# Machine-learning estimates for materials that may not exist

Compound, Theory, Specific interfacial energy [J m⁻²]
HfSi on O-terminated diamond(001), ML-r²SCAN, -3.9
TaPd3 on SiGe(001), ML-r²SCAN, 0.2